* Ba3TiS5 (I4/mcm), K on Ba's site: ML-r²SCAN+rVV10 with HSE06 band edges (remark: further charges may be stable) (0/1-) charge transition level above the VBM 0.27 eV
* Bi2O4Ra (C2/m, No. 12), tantalum substitutional on bismuth (TaBi): ML-r²SCAN+rVV10 with HSE06 band edges (remark: further charges may be stable) (0/1-) charge transition level above the VBM 3.57 eV
* InAl2As3 (Cc), I on In's site: ML-r²SCAN+rVV10 with HSE06 band edges (remark: further charges may be stable) (0/1-) charge transition level above the VBM 1.51 eV
* Al2CaTe4 (P4/nbm, No. 125), germanium substitutional on aluminum (GeAl): ML-HSE06 (remark: further charges may be stable) (0/1-) charge transition level above the VBM 1.45 eV
* O6RhSr2Ta (I4/m, No. 87), niobium substitutional on rhodium (NbRh): ML-HSE06 (remark: further charges may be stable) (0/1-) charge transition level above the VBM 2.97 eV
* BaO8P2Si (C2/m, No. 12), carbon substitutional on oxygen (CO): ML-HSE06 (remark: further charges may be stable) (0/1-) charge transition level above the VBM 3.99 eV
* As3CaKNaTa (Pnma, No. 62), oxygen substitutional on arsenic (OAs): ML-r²SCAN with HSE06 band edges (remark: further charges may be stable) (0/1-) charge transition level above the VBM 1.54 eV
* MoSe16W7 (P-6m2, No. 187), iodine substitutional on selenium (ISe): ML-r²SCAN+rVV10 with HSE06 band edges (remark: further charges may be stable) (0/1-) charge transition level above the VBM 1.50 eV
* AcCsNb2O7 (P4/mmm, No. 123), niobium-site vacancy (VNb): ML-DD-RSH-CAM (remark: further charges may be stable) (0/1-) charge transition level above the VBM 2.43 eV
* CuGaSe3Zn (Cm, No. 8), arsenic substitutional on selenium (AsSe): ML-HSE06 (remark: further charges may be stable) (0/1-) charge transition level above the VBM 0.17 eV
* BaBe2O9Si3 (P-1, No. 2), germanium substitutional on silicon (GeSi): ML-r²SCAN with HSE06 band edges (remark: further charges may be stable) (0/1-) charge transition level above the VBM 5.84 eV
* β-barium orthotitanate, aluminum substitutional on titanium (AlTi): ML-r²SCAN with HSE06 band edges (remark: further charges may be stable) (0/1-) charge transition level above the VBM 1.35 eV
* GeAs2O7 (P21), interstitial Ge: ML-r²SCAN with HSE06 band edges (remark: further charges may be stable) (0/1-) charge transition level above the VBM 4.05 eV
* Ba3In2O6 (I4/mmm, No. 139), rubidium substitutional on barium (RbBa): ML-DD-RSH-CAM (remark: further charges may be stable) (0/1-) charge transition level above the VBM 1.08 eV
* Ca2PdO4 (Pbam), Li on Ca's site: ML-HSE06 (remark: further charges may be stable) (0/1-) charge transition level above the VBM 0.39 eV
* copper tungsten sulfide (Cu2WS4) (I-42m, No. 121), phosphorus substitutional on sulfur (PS): ML-HSE06 (remark: further charges may be stable) (0/1-) charge transition level above the VBM 1.17 eV
* CdMg2P2 (P3m1, No. 156), cadmium-on-phosphorus antisite defect (CdP): ML-r²SCAN with HSE06 band edges (remark: further charges may be stable) (0/1-) charge transition level above the VBM 1.13 eV
* Ca5ZnO6 (C2/m), N on O's site: ML-r²SCAN with HSE06 band edges (remark: further charges may be stable) (0/1-) charge transition level above the VBM 2.26 eV
* magnesium selenide (MgSe) (Fm-3m, No. 225), iodine substitutional on selenium (ISe): ML-HSE06 (remark: further charges may be stable) (0/1-) charge transition level above the VBM 3.06 eV
* YCuThTe4 (P2/m), Nb on Th's site: ML-DD-RSH-CAM (remark: further charges may be stable) (0/1-) charge transition level above the VBM 0.89 eV
* O6SnSrTe (P312, No. 149), carbon substitutional on oxygen (CO): ML-HSE06 (remark: further charges may be stable) (0/1-) charge transition level above the VBM 3.98 eV
* AlIn3N4 (Cm, No. 8), magnesium substitutional on aluminum (MgAl): ML-r²SCAN with HSE06 band edges (remark: further charges may be stable) (0/1-) charge transition level above the VBM 0.14 eV
* indium antimonate (InSbO4) (P2/c, No. 13), antimony self-interstitial (Sb_{i}): ML-HSE06 (remark: further charges may be stable) (0/1-) charge transition level above the VBM 3.36 eV
* Ag2F2O6Se2Zr (Cmce, No. 64), aluminum substitutional on zirconium (AlZr): ML-HSE06 (remark: further charges may be stable) (0/1-) charge transition level above the VBM 0.59 eV
* As6Hf5O25 (R-3, No. 148), hafnium self-interstitial (Hf_{i}): ML-DD-RSH-CAM (remark: further charges may be stable) (0/1-) charge transition level above the VBM 6.62 eV
* Sr2TlNbO6 (C2/m), Fe on Nb's site: ML-HSE06 (remark: further charges may be stable) (0/1-) charge transition level above the VBM 1.11 eV
* F5ScSr (C2/c, No. 15), scandium-on-strontium antisite defect (ScSr): ML-r²SCAN with HSE06 band edges (remark: further charges may be stable) (0/1-) charge transition level above the VBM 8.67 eV
* CuSe7SiTb3 (P6_3, No. 173), copper-site vacancy (VCu): ML-r²SCAN with HSE06 band edges (remark: further charges may be stable; 4f levels left out) (0/1-) charge transition level above the VBM 0.22 eV
* Bi4RbSe7 (C2/m, No. 12), tin substitutional on bismuth (SnBi): ML-HSE06 (remark: further charges may be stable) (0/1-) charge transition level above the VBM 0.45 eV
* pyrite-type magnesium peroxide, nitrogen substitutional on oxygen (NO): ML-HSE06 (remark: further charges may be stable) (0/1-) charge transition level above the VBM 3.30 eV
* CdMg2N2 (R-3m, No. 166), silicon substitutional on nitrogen (SiN): ML-HSE06 (remark: further charges may be stable) (0/1-) charge transition level above the VBM 1.44 eV
* O5S2Sm2Ti2 (I4/mmm, No. 139), nitrogen substitutional on oxygen (NO): ML-r²SCAN with HSE06 band edges (remark: further charges may be stable; 4f levels left out) (0/1-) charge transition level above the VBM 0.04 eV